Learned estimates of DFT results for possibly hypothetical materials:

With ML-r2SCAN+SOC, we obtain for Sc4ZnH2O8 (Pna21) a k-linear spin-splitting coefficient of the valence band of 0.0529 eV Å. With ML-r2SCAN+SOC, we obtain for B6 Be1 O13 Zn3 (R3m) a k-linear spin-splitting coefficient of the valence band of 0.0031 eV Å. With ML-r2SCAN+SOC, we obtain for CuHg3AlO5 (Ama2) a k-linear spin-splitting coefficient of the valence band of 0.1571 eV Å. Calculations on SrMg4H2S2F8 (P21) with ML-r2SCAN+SOC yield a k-linear spin-splitting coefficient of the valence band of 0.0754 eV Å. Calculations on Ag2 In1 S10 Sc5 (P2_1/m) with ML-r2SCAN+SOC yield a k-linear spin-splitting coefficient of the valence band of 0.0000 eV Å. With ML-r2SCAN+SOC, we obtain for Ag2 Cl4 Zn1 (Pmn2_1) a k-linear spin-splitting coefficient of the valence band of 0.0910 eV Å. Calculations on Bi1 F5 N2 (Immm) with ML-r2SCAN+SOC yield a k-linear spin-splitting coefficient of the valence band of 0.0000 eV Å. Calculations on Ba1 O14 Ta8 (Pbam) with ML-r2SCAN+SOC yield a k-linear spin-splitting coefficient of the valence band of 0.0000 eV Å.